Output of a DFT surrogate for materials that may not exist.

crystal; theory; remark; electron injection barrier [eV]
monolayer tin diselenide/PtTe; ML-r2SCAN+rVV10 with HSE06 band edges; this method failed a lab check; 0.17
monolayer indium monoselenide/zinc(0001); ML-r2SCAN+rVV10 with HSE06 band edges; this method failed a lab check; 0.21
monolayer MoSi2N4/tin(101); ML-r2SCAN+rVV10 with HSE06 band edges; this method failed a lab check; 0.44
monolayer Bi2Te3 on NiAl(110); ML-r2SCAN+rVV10 with HSE06 band edges; this method failed a lab check; -0.73